compound & functional & remark & work of separation [J/m²] \\
\hline
Rh(111) on N-ended Ta2N(11−21) (ε-Fe2N structure) & ML-r²SCAN+rVV10 & this method failed a lab check & 3.4 \\
interface between Ag (111) and Ta-terminated Ta$_{2}$B (001) & ML-r²SCAN+rVV10 & this method failed a lab check & 3.2 \\
interface between Pb (001) and BaSO$_{4}$ (001) & ML-r²SCAN+rVV10 & this method failed a lab check & 0.3 \\
interface between Au (111) and AlF$_{3}$ (11−20) & ML-r²SCAN+rVV10 & this method failed a lab check & 0.2 \\